Estimates, from a fitted model

# ML-estimated volume per atom V₀ [Å³ per atom]
GeH12Tl4O3 = 13.86
Tm2ScPS7 = 20.9
Zn3Sn2Rh2 (Pnma) = 16.63
Rh2WSO7 = 12.30
CeMn2 = 18.20
H3IrC3Mn2O2 (P-1) = 11.64
SrH8C6SN2O4 = 10.66
NdVSi2O8 = 12.54